* amorphous Y67Si33 oxide: ML-r2SCAN+rVV10 (remark: a learned potential made the glass) elastic modulus 102 GPa
* trigonal Co2AlSi2(11-20)/NbRuP(100) (F-43m) interface, coincidence cell 2: ML-r2SCAN+rVV10 (remark: this method failed a lab check) work of separation (WoS) 3.2 J m⁻²